Predictions of a model fitted to DFT for possibly hypothetical materials (not calculations).

amorphous Ge49Si25S26
functional: ML-r²SCAN+rVV10
remark: a learned potential made the glass
Young's modulus: 71 GPa

Cu3Ga (Pm-3m), (111) surface
functional: ML-r2SCAN meta-GGA
adsorption energy of N by r2SCAN: 1.17 eV

Tb15Np2U3P8N12 (P4/mmm, No. 123)
functional: ML-HSE06 hybrid DFT
remark: 4f levels left out
predicted band gap: 0.00 eV

GaAs/GaP on Si0.28125Ge0.71875(001)
functional: ML-HSE06+SOC
remark: this method failed a lab check
hole barrier from the first layer into the second: 0.33 eV

amorphous Zn0.59Ge0.28Ta0.13Ox
functional: ML-r²SCAN+rVV10
remark: a learned potential made the glass
Young's modulus: 86 GPa

orthorhombic ZnSb(100) with a cubic CaS(100) overlayer
functional: ML-r²SCAN+rVV10 with HSE06 band edges
valence offset (film less substrate): -1.15 eV

Co(0001) on BaO(110) (rock salt structure)
functional: ML-r²SCAN+rVV10
remark: this method failed a lab check
work of separation: 1.30 J/m²

Lu4Ti5Ge3O24 (P1, No. 1)
functional: ML-r2SCAN meta-GGA
formation energy: -2.91 eV/atom

Sc3As2Te(010) slab (Immm, No. 71)
functional: ML-r2SCAN meta-GGA
work function: 3.50 eV

KCrSeS (R3m, No. 160), temperature: 300
functional: ML-r2SCAN meta-GGA
mean lattice thermal conductivity with one isotope of each element at 300 K by the Boltzmann equation in r2SCAN: 6.7 W/(m K)

interface of ZnSe with SiGe (Ge content 34.375%), pseudomorphic on Si0.93Ge0.07(110)
functional: ML-HSE06+SOC
remark: this method failed a lab check
hole barrier from the first layer into the second: -0.88 eV

Pd5Al2 (Cccm)
functional: ML-r2SCAN meta-GGA
plasma frequency: 4.47 eV

ZnSc2GeO6(2-1-13) slab (R3, No. 146), from the bulk band edges
functional: ML-r2SCAN meta-GGA
ionization energy: 7.22 eV

Se2Te(01-12) slab (P-3m1, No. 164)
functional: ML-r²SCAN+rVV10
work function: 5.00 eV

tetragonal BaHI(001) with a rhombohedral BiI3(0001) overlayer
functional: ML-r²SCAN+rVV10
remark: this method failed a lab check
work of separation: 0.17 J/m²

BaMnFe4As4O19 (P2_1/m, No. 11), for T = 300 K
functional: ML-r²SCAN+U
isotopically pure lattice thermal conductivity: 2.90 W/(m K)